Estimates for ideal, clean interfaces

## cubic Ir(100) on top of rhombohedral CuFeO₂(01-12)
ML-r2SCAN+rVV10 results
remark: this method failed a lab check: work of separation
work of separation: 2.4 J/m²

## tetragonal TiAlN₂(001) [rock salt (100)] on top of cubic YPt₃(100)
ML-r2SCAN+rVV10 results
work of separation: 3.94 J/m²

## K(110) on CaWO4(112) (scheelite structure)
ML-r2SCAN+rVV10 results
remark: this method failed a lab check: a work of adhesion's change between two substrates
work of separation: 0.64 J/m²

## tetragonal Mo₅Si₃(100) on top of cubic Xe(100)
ML-r2SCAN+rVV10 results
remark: this method failed a lab check: work of separation
work of separation: 0.34 J/m²

## I4/mcm Hf2Ge(211) on I4/mmm WSi2(101)
ML-r2SCAN+rVV10 results
work of separation: 3.6 J/m²

## R-3m HgIn(01-12) on P63/mmc Pm(0001)
ML-r2SCAN+rVV10 results
work of separation: 2.16 J/m²

## Pt(001) on CaSnO3(001) (orthorhombic perovskite structure)
ML-r2SCAN+rVV10 results
remark: this method failed a lab check: a work of adhesion's change between two substrates
work of separation: 2.01 J/m²

## trigonal SiTe₂(0001) on top of hexagonal MoN(11-20)
ML-r2SCAN+rVV10 results
work of separation: 1.62 J/m²